README: all listed values are machine-learned estimates of what the stated method would give and should not be cited as calculations or measurements. Some random noise has been added.

Here the pairing energy for neutral defects (> 0 is attractive) for a F interstitial defect adjacent to As replacing Si in 4H-SiC is given by ML-estimated HSE06 as about 3.1 eV.
For reference, the ML-estimated r2SCAN+rVV10 work of separation after relaxation for indium(101) deposited over an amount of F equivalent to 1.10 ML on Al-ended Ta2AlC(0001) (211 MAX type) (remark: this method has passed no lab check, and failed one on pairs that react) is 0.7 J m-2.
ML-estimated HSE06 E_bind (neutral defects, positive if bound) for a substitutional Se impurity at the Ge site neighboring a substitutional Hf impurity at the Ge site in zinc-blende SiGe (ordered alloy structure): 0.75 eV.
Result for the copper(001)/cobalt monosilicide (110) (FeSi type) boundary decorated with Ti at a dose of 5.5e14 cm^-2 (remark: not checked against measurements), ML-estimated r²SCAN level, relaxed separation energy per unit area: 2.70 J m-2.
The entry for the Hf–Co complex (Hfᵢ–Coᵢ) in Si records the ML-estimated HSE06 association energy (neutral defects, energy cost of separating the pair) as 1.3 eV.
The ML-estimated r²SCAN data give the interfacial segregation energy (energy at the preferred interface site, taking the semiconductor interior as zero) for the N-on-Si substitution at the junction of hafnium monosilicide (FeB type) and SiGe(001) (remark: an idealized interface) as -3.8 eV.
Entry for interstitial W next to interstitial Zr in 3C-SiC (F-43m): ML-estimated HSE06 association energy (positive = bound) for neutral defects = 4.16 eV.
The value we adopt for the ML-estimated r2SCAN+rVV10 relaxed separation work of niobium pentoxide (111) (B-type pentoxide type) covered first with 11.9 atoms/nm² of S and then with ruthenium(0001) (remark: this method failed a lab check: a work of adhesion's change between two substrates) is 0.4 J m-2.
As for a dopant-vacancy complex of composition Ga2Se2V in diamond cubic silicon (remark: all defects neutral), the overall binding energy with ML-estimated HSE06 comes out at 8.09 eV.
For reference, the ML-estimated HSE06 E_b (neutral pair from neutral constituents, > 0 is attractive) for a defect pair of substitutional Mn and a Pt interstitial (Mn_Si–Pt_i) in Si is 3.09 eV.
With ML-estimated HSE06, the binding energy (isolated defects minus complex) for neutral defects for interstitial Au next to interstitial Zn in InGaZnO4 (P2/m, an ordered alloy) is 0.5 eV.
Here the relaxed separation energy per unit area for gold(111) bonded to Mo-ended trimolybdenum silicide (001) (A15 type) with F impurities at 5.6e14 cm⁻² in between (remark: this method has passed no lab check, and failed one on pairs that react) is given by ML-estimated r2SCAN+rVV10 as 1.0 J m-2.
For the relaxed film-substrate work of separation for Sn-ended zirconium tin carbide (0001) (211 MAX type) covered first with H at a coverage of 1/2 ML and then with Al3Sc(111) (remark: this method has passed no lab check, and failed one on pairs that react), the ML-estimated r2SCAN+rVV10 value is about 1.40 J m-2.
In this work, the impurity-modified work of separation for B-ended zirconium diboride (0001) (aluminium diboride type) coated with antimony(0001), with a sheet density of 1.2e15 S atoms per cm² at the boundary (remark: this method has passed no lab check, and failed one on pairs that react) at the ML-estimated r2SCAN+rVV10 level is 0.4 J m-2.
The value we adopt for the ML-estimated HSE06 neutral-interstitial binding energy of interstitial Li attached to a vacancy with four Be on neighbouring lattice sites in diamond-cubic Ge (Fd-3m, No. 227) is 1.7 eV.
For the iridium(111)/PtCoO2(11-20) (delafossite type) interface with an amount of F equivalent to 0.61 ML (remark: not checked against measurements), the ML-estimated r²SCAN work of separation is 1.63 J m-2.
At the ML-estimated HSE06 level, the binding energy (positive if they attract) (between neutral defects) for Sn on Ce's site next to interstitial Cu in ceria (CeO2) (Fm-3m) is about 0.9 eV.
